# Machine-learning estimates for real and hypothetical materials (not simulated directly)

ML-DFT-HSE06 run on CrGa2Fe2PO10 (P1, No. 1) finished: predicted band gap = 2.62 eV
ML-r2SCAN with hybrid band edges run on a-Y0.7Si0.3O1.65 in contact with Ga2AsP (remark: a learned potential made the glass; this method failed a lab check) finished: electron barrier = 1.98 eV
ML-r2SCAN+rVV10 run on amorphous TiO2-GeO2-ZnO (29 mol% GeO2 and 21 mol% ZnO, balance TiO2) (remark: a learned potential made the glass) finished: Young's modulus = 96 GPa
ML-DFT-PBEsol run on Ba3Fe3Ti2NbO14 (P321, No. 150) finished: shear modulus = 35.4 GPa
ML-r2SCAN+rVV10 run on Ga4SnTe7 (Pmn21, No. 31), (100) facet finished: surface energy = 0.32 J/m2
ML-r2SCAN with HSE06 band edges run on PdCu3/germanium(111) metal-semiconductor junction (remark: this method failed a lab check) finished: electron barrier = 0.64 eV
ML-r2SCAN+rVV10 run on Y4Sc8GaCu2S9 (C2/m) finished: energy of formation = -1.78 eV/atom
ML-DFT-HSE06 run on Cs2Sc4O7 (P4/mmm, No. 123) finished: predicted band gap = 4.59 eV
ML-r2SCAN+rVV10 run on amorphous P2O5-ZnO-Al2O3 (41.3 mol% ZnO and 11.1 mol% Al2O3, balance P2O5) (remark: a learned potential made the glass) finished: formation energy = -2.41 eV/atom
ML-r2SCAN+rVV10 run on α-MoB-structured tungsten monoboride (110) covered by chromium(110) (remark: this method failed a lab check) finished: work of separation = 4.32 J/m²
ML-DFT-r2SCAN run on Sn2CuPO2 (P63/mmc, No. 194) finished: predicted band gap = 0.00 eV
ML-DFT-r2SCAN run on Pt8Ir2As (Pmma) finished: energy of formation = -0.01 eV/atom
ML-r2SCAN+rVV10 run on amorphous Te59S25Ga16 (remark: a learned potential made the glass) finished: Young's modulus = 22.9 GPa
ML-r2SCAN on a learned potential's paths run on Y16Se3O21 (Ia-3, No. 206), V_{O} migration, ion charge: -2, path: the easiest finished: migration barrier = 1.12 eV
ML-DFT-r2SCAN run on YAlCo (Cmcm) finished: shear modulus = 52 GPa
ML-r2SCAN+rVV10 run on Na2YP2Se7 (P21/c) finished: hole mass = 1.98 m_e
ML-r2SCAN+rVV10 run on amorphous Al62Ti38 oxynitride with 20% N (remark: a learned potential made the glass) finished: formation energy = -2.86 eV/atom
ML-r2SCAN+rVV10 run on AlTiNS2 (P-6m2, No. 187) finished: predicted band gap = 0.00 eV
ML-DFT-HSE06 run on Ba6As3IBrCl (Cc, No. 9) finished: predicted band gap = 1.83 eV
ML-r2SCAN and r2SCAN+rVV10 run on Ba2AuS2I2Br3 (P21, No. 4) finished: electronic permittivity = 4.62
ML-DFT-r2SCAN run on Si16C17 (Imm2, No. 44) finished: mean lattice thermal conductivity with one isotope of each element at 300 K by the Boltzmann equation in r2SCAN = 259 W/(m K)
ML-r2SCAN+rVV10 run on CuPdF4 (P21/c, No. 14), absolute temperature 300 K finished: isotopically pure lattice thermal conductivity = 4.1 W/(m K)
ML-DFT-HSE06 run on KSbP2Se6 (P21), (021) surface, from the bulk band edges finished: ionization energy = 5.89 eV
ML-HSE06 + spin-orbit coupling run on interface of In0.625Ga0.375As0.9375Sb0.0625 with Hg0.125Zn0.25Cd0.3125Mg0.3125Se on a (001) InP substrate (remark: this method failed a lab check) finished: electron barrier from the first layer into the second = 0.35 eV
ML-DFT-HSE06 run on amorphous Si76Sc18Ti6 oxide (remark: a learned potential made the glass) finished: predicted gap with tail states = 5.07 eV
ML-r2SCAN+U run on Be4Al6O13 (I-43m), (110) surface finished: ionization energy = 7.02 eV
ML-r2SCAN+rVV10 run on monolayer WSi2N4 on TiN(100) finished: unrelaxed work of separation = 0.46 J/m²
ML-HSE06 + spin-orbit coupling run on interface of In0.25Ga0.75As0.4375P0.5625 with AlGaAs (Al content 6.25%) on a (001) GaSb substrate (remark: this method failed a lab check) finished: electron barrier from the first layer into the second = -0.08 eV
ML-r2SCAN+rVV10 run on disilicon dinitride oxide (100) [Cmc21] on top of tantalum pentoxide (100) [C2/c] (remark: this method failed a lab check) finished: work of separation = 2.97 J/m²
ML-r2SCAN+rVV10 run on amorphous Se79Ge16In5 (remark: a learned potential made the glass) finished: Young's modulus = 14.5 GPa
ML-RPBE run on MnSn14Si (P4/mmm, No. 123), (101) facet finished: surface energy = 0.26 J/m2
ML-r2SCAN+rVV10 run on Mo(110) on WSi2(001) (molybdenum disilicide structure) (remark: this method failed a lab check) finished: work of separation = 4.73 J/m²